Predictions of a model fitted to DFT for real and hypothetical materials (not calculations):

Zr3NbV8 (R3m); ML-r2SCAN; ħω_p 2.60 eV
amorphous Al31Hf29Sr29Ge11 oxide; ML-r2SCAN+rVV10 (remark: a learned potential made the glass); Young's modulus E 94 GPa
tin (Sn) (#141), dilute Fe impurity; ML-r2SCAN; solution energy relative to the elemental solute 1.41 eV
TiPuO₄ (#65), paired Pu-on-Ti and Ti-on-Pu antisites, charge: 0; ML-r2SCAN; antisite pair formation energy (nearby sites) 1.45 eV